Compound & Symmetry & Case & Theory & Result \\
\hline
NiHfF$_6$ & #148 & at a temperature of 300 K & ML-r2SCAN+U & 90% quantile of the κ$_L$-weighted phonon frequency distribution 168 1/cm \\
ScPt$_2$B & #180 & neutral vacancy on the Sc sublattice, under scandium-rich conditions & ML-r2SCAN & formation energy before geometry optimization 4.64 eV \\
Sr3Ga2Ge3 & Cmcm & - & ML-r2SCAN & ε″ (interband, 5 eV) 6.33 \\
ScBS$_2$Te & #36 & - & ML-r2SCAN & second-order elastic constant C$_{12}$ 12 GPa \\
Ba$_2$MgNa$_6$Si & #12 & - & ML-r2SCAN & solar absorptance of an opaque sample 39.1 % \\
GdBi$_3$O$_4$Br$_4$ & #99 & - & ML-r2SCAN & estimated minimum vertical band gap in the presence of SOC 2.15 eV \\
HgHfO3 & R-3c & - & ML-r2SCAN & r2SCAN band gap without spin-orbit coupling 1.97 eV \\
Sc$_9$Si$_2$S$_6$O & #194 & - & ML-r2SCAN & optical reflectivity R at 550 nm 39.5 % \\
Ca$_2$Hf$_2$C$_3$N$_6$ & #12 & - & ML-r2SCAN & largest gap in the phonon spectrum 768 1/cm \\
Sc$_3$NbNi$_4$ & #139 & - & ML-r2SCAN & V/N 15.3 A^3/atom \\
BaSnHgTeS$_3$ & #19 & at a temperature of 300 K & ML-r2SCAN+rVV10 & 90% quantile of the κ$_L$-weighted phonon frequency distribution 68.5 1/cm \\
Ca3C3Se & P-6m2 & - & ML-r2SCAN & effective mass of electrons in the (001) plane 2.18 m0 \\
SrYAgTe$_3$ & #63 & - & ML-r2SCAN+rVV10 & F$_{vib}$(298 K) -64 meV atom⁻¹ \\
BaNb$_8$N$_{14}$ & #55 & - & ML-r2SCAN & DOS effective mass m$_d$* of the conduction band 1.74 m0 \\
Sc3Pt & Pnma & - & ML-r2SCAN & optical reflectivity R at 633 nm 54.1 % \\
RbRhNp2S4 & Amm2 & - & ML-r2SCAN & F$_{vib}$(200 K) 3.0 meV atom⁻¹ \\
SrCa$_2$Ag$_2$ & #11 & - & ML-r2SCAN & V/N 31.7 A^3/atom \\
Ba$_3$MgY$_3$Te$_8$ & #166 & - & ML-r2SCAN+rVV10 & optical reflectivity R at 450 nm 29.0 % \\
CuSnSiO$_5$ & #62 & - & ML-r2SCAN+U+rVV10 & modulus of elasticity 143 GPa \\
LaAuGe$_2$ & #63 & - & ML-r2SCAN & daylight transmission at 10 nm thickness 24.6 % \\
Ti$_2$O$_3$Cl$_2$ & #65 & - & ML-r2SCAN & estimated minimum vertical gap between the valence and conduction bands 2.54 eV \\
La5Zn5FeCu4Ru & Pm & - & ML-r2SCAN & B/G 2.98 \\
C5H8LiNO4 & P1 & - & ML-r2SCAN+rVV10 & Debye temperature 457 K \\
Au$_3$Pd$_{12}$Sb & #123 & - & ML-r2SCAN & density of electronic states at ε$_F$ 0.89 per eV per atom \\